At the ML-DFT (r2SCAN) level, K3 La1 O8 V2 in P1 shows a max. longitudinal piezo coefficient d of 8.6 pC/N.
According to ML-r²SCAN+U and HSE06, Ba2CrGe2O7 in P1 has a max. longitudinal piezo coefficient d of 5.4 pC/N.
At the ML-r²SCAN+rVV10 and r²SCAN level, Hg1 Se4 Tl6 in P6$_3$mc shows a max. longitudinal piezo coefficient d of 17.4 pC/N.
At the ML-r²SCAN+rVV10 and r²SCAN level, Be1 Mg1 Se2 in I-42d shows a max. longitudinal piezo coefficient d of 1.6 pC/N.
According to ML-DFT (r2SCAN), Ba2 F2 Na2 Se1 Te1 in P4mm has a max. longitudinal piezo coefficient d of 1.8 pC/N.
At the ML-DFT (r2SCAN) level, Al1 I3 O9 in P6$_3$ shows a max. longitudinal piezo coefficient d of 47.2 pC/N.
At the ML-r²SCAN+rVV10 and r²SCAN level, AgCu2TaSe4 in Pma2 shows a max. longitudinal piezo coefficient d of 3.6 pC/N.
According to ML-DFT (r2SCAN), Ca1 Cu1 Nd3 S7 in P6$_3$ has a max. longitudinal piezo coefficient d of 22.9 pC/N.
According to ML-r²SCAN and HSE06, SrMn(SeO3)2 in Pmn21 has a max. longitudinal piezo coefficient d of 9.5 pC/N.
According to ML-r²SCAN+rVV10 and r²SCAN, In1 P1 S1 Se3 in P4mm has a max. longitudinal piezo coefficient d of 5.1 pC/N.
At the ML-PBEsol+U level, Ni2YSbO6 in R3 shows a max. longitudinal piezo coefficient d of 4.4 pC/N.
According to ML-r²SCAN+U, Ca2 O8 S3 in Cm has a max. longitudinal piezo coefficient d of 9.3 pC/N.
At the ML-r²SCAN+U and HSE06 level, Mo1 O6 Si1 Sn1 in P4$_2$nm shows a max. longitudinal piezo coefficient d of 0.6 pC/N.
At the ML-DFT (r2SCAN) level, Cs2 Ge1 Hg1 S4 in I-42m shows a max. longitudinal piezo coefficient d of 4.6 pC/N.
According to ML-r²SCAN+rVV10 and r²SCAN, N1 O3 Tl1 in P2$_1$2$_1$2$_1$ has a max. longitudinal piezo coefficient d of 3.4 pC/N.
According to ML-r²SCAN+rVV10 and r²SCAN, Ga4AsN3 in C2221 has a max. longitudinal piezo coefficient d of 1.7 pC/N.
According to ML-r²SCAN+rVV10 and r²SCAN, ordered CdTe$_{0.5}$Se$_{0.5}$ in P3m1 has a max. longitudinal piezo coefficient d of 6.8 pC/N.
According to ML-r²SCAN+U and PBEsol+U, HfTi8Si15O48 in P1 has a max. longitudinal piezo coefficient d of 3.0 pC/N.
At the ML-DFT (r2SCAN) level, Li3 Se3 Te1 V1 in R3m shows a max. longitudinal piezo coefficient d of 8.6 pC/N.
At the ML-DFT (r2SCAN) level, Ba2 La1 Mg2 O12 Ta2 Y1 in P1 shows a max. longitudinal piezo coefficient d of 2.5 pC/N.
At the ML-DFT (r2SCAN) level, Al1 B1 Ca1 F10 Rb2 in Fdd2 shows a max. longitudinal piezo coefficient d of 4.9 pC/N.
At the ML-DFT (r2SCAN) level, F3 K3 Mo1 O3 in R3 shows a max. longitudinal piezo coefficient d of 10.1 pC/N.
At the ML-r²SCAN+rVV10 and r²SCAN level, Ag3 Nb1 Te4 in P-43m shows a max. longitudinal piezo coefficient d of 6.9 pC/N.
According to ML-r²SCAN and HSE06, Sr7Mn3Zn3BiS6O9 in P3m1 has a max. longitudinal piezo coefficient d of 5.9 pC/N.